Rough figures, taken from calculations and perturbed at random.

Result for GaAs0.625Sb0.375/InAs0.4375P0.5625 on InP(001), approximate HSE06 + SOC level, valence band offset (GaAs0.625Sb0.375 relative to InAs0.4375P0.5625): 0.67 eV.
The valence band offset (MgSe relative to MgS0.625Te0.375) obtained with approximate HSE06 + SOC for the MgSe–MgSTe (Te fraction 0.375) heterointerface grown on InP(110) is about -0.5 eV.
Estimated valence band offset (AgTaO3 relative to Sr0.5Ca0.5Hf0.5Ti0.5O3) for AgTaO3/Sr0.5Ca0.5Hf0.5Ti0.5O3 on SrTiO3(001) (approximate dielectric-dependent hybrid + SOC): about 0.8 eV.
According to approximate HSE06 + SOC, the valence band offset (GaAs0.625Sb0.375 relative to In0.75Ga0.25As) for GaAs0.625Sb0.375/In0.75Ga0.25As on InP(001) equals 0.4 eV.
Our approximate HSE06 + SOC estimate of the valence band offset (In0.1875Al0.625Ga0.1875As relative to AlAs) for the In0.1875Al0.625Ga0.1875As–AlAs heterointerface grown on GaAs(001) is 0.4 eV.
Using approximate HSE06 + SOC, we find that the valence band offset (In0.125Ga0.875Sb relative to Al0.375Ga0.625Sb) for the InGaSb (In fraction 0.125)–AlGaSb (Al fraction 0.375) heterointerface grown on GaSb(001) is 0.28 eV.
For reference, the approximate HSE06 + SOC valence band offset (AlAs0.3125Sb0.6875 relative to In0.5625Ga0.4375As0.75Sb0.25) for the AlAsSb (Sb fraction 0.6875)–In0.5625Ga0.4375As0.75Sb0.25 heterointerface grown on In0.5625Al0.4375As(001) is -0.24 eV.
Checked the approximate HSE06 + SOC valence band offset (Ge relative to Si0.46875Ge0.40625Sn0.125) for the Ge–Si0.46875Ge0.40625Sn0.125 heterointerface grown on Ge(001) and got 0.3 eV.
Checked the approximate HSE06 + SOC valence band offset (In0.125Al0.875N relative to GaN) for the InAlN (In fraction 0.125)–GaN heterointerface grown on AlN(0001) (remark: this method failed a lab check: barrier for holes) and got about -0.44 eV.
Turning to the β-AlGaO3–β-Al1.25In0.5Ga0.25O3 heterointerface grown on β-Ga2O3(001) (remark: this method failed a lab check: barrier for holes), the approximate dielectric-dependent hybrid + SOC valence band offset (β-AlGaO3 relative to β-Al1.25In0.5Ga0.25O3) amounts to about 0.2 eV.
The approximate HSE06 + SOC functional places the valence band offset (InAs relative to In0.5625Al0.4375As0.75Sb0.25) for the InAs–In0.5625Al0.4375As0.75Sb0.25 heterointerface grown on GaSb(001) at 0.03 eV.
Note that the approximate HSE06 + SOC valence band offset (In0.375Al0.3125Ga0.3125As relative to Al0.9375Ga0.0625As) for the In0.375Al0.3125Ga0.3125As–AlGaAs (Al fraction 0.9375) heterointerface grown on GaP0.5625Sb0.4375(001) is 0.27 eV.
Property: valence band offset (KNbO3 relative to LaAl0.25Sc0.75O3); system: KNbO3/LaAl0.25Sc0.75O3 on K0.5Na0.5TaO3(001); approximate dielectric-dependent hybrid + SOC value: about 0.1 eV.
The valence band offset (GaSb relative to Al0.5Ga0.5As0.125Sb0.875) for GaSb/Al0.5Ga0.5As0.125Sb0.875 on GaSb(001), according to approximate HSE06 + SOC, is 0.38 eV.
The approximate dielectric-dependent hybrid + SOC prediction for the valence band offset (CaSnO3 relative to CaHf0.75Ge0.25O3) of the CaSnO3–CaHf0.75Ge0.25O3 heterointerface grown on CaHf0.75Ge0.25O3(001) is about -0.4 eV.
The value we adopt for the approximate HSE06 + SOC valence band offset (MgS0.8125Se0.1875 relative to AlAs0.9375Sb0.0625) of the MgSSe (Se fraction 0.1875)–AlAsSb (Sb fraction 0.0625) heterointerface grown on AlAs0.9375Sb0.0625(110) is -2.0 eV.
Modelling the In0.3125Ga0.6875As0.375P0.625–GaAsP (P fraction 0.1875) heterointerface grown on GaAs(110) with approximate HSE06 + SOC, one finds that the valence band offset (In0.3125Ga0.6875As0.375P0.625 relative to GaAs0.8125P0.1875) is -0.18 eV.
Approximate HSE06 + SOC puts the valence band offset (In0.125Ga0.875As0.9375P0.0625 relative to Al0.3125Ga0.6875As) for the In0.125Ga0.875As0.9375P0.0625–AlGaAs (Al fraction 0.3125) heterointerface grown on In0.875Al0.125P(001) at 0.1 eV.
